orthorhombic Nb12Au3As (No. 47)
functional: ML-r²SCAN
CIELAB lightness: 83.3

orthorhombic RuPd6Pt (No. 38)
functional: ML-r²SCAN
CIELAB lightness: 88.3

tetragonal LaYTi (No. 129)
functional: ML-r²SCAN
CIELAB lightness: 83.3

monoclinic NdY21ErNi8 (No. 12)
functional: ML-r²SCAN
CIELAB lightness: 77.8

rhombohedral Sc8Sn3Se4S (No. 166)
functional: ML-r2SCAN+rVV10
CIELAB lightness: 70.6

hexagonal La2IrPdP2 (No. 187)
functional: ML-r²SCAN
CIELAB lightness: 66.9

cubic CaYAuGa (No. 216)
functional: ML-r²SCAN
CIELAB lightness: 75.4

orthorhombic Ta2MoSi6 (No. 21)
functional: ML-r²SCAN
CIELAB lightness: 77.4

monoclinic Sc6GeP2Te3 (No. 12)
functional: ML-r²SCAN
CIELAB lightness: 66.6

orthorhombic Sr2AgGe2Si (No. 69)
functional: ML-r²SCAN
CIELAB lightness: 71.8

tetragonal MnCu4Au5 (No. 123)
functional: ML-r²SCAN
CIELAB lightness: 82.1

Sc11Rh4Ge6 (C2/m)
functional: ML-r²SCAN
CIELAB lightness: 75.3

tetragonal Hf3CuO2 (No. 123)
functional: ML-r²SCAN
CIELAB lightness: 79.4

tetragonal CaAu3Sn (No. 129)
functional: ML-r²SCAN
CIELAB lightness: 84.7

tetragonal SrBa2Pd2 (No. 127)
functional: ML-r²SCAN
CIELAB lightness: 72.9

ScFeCoSi2 (I-4m2)
functional: ML-r²SCAN
CIELAB lightness: 71.8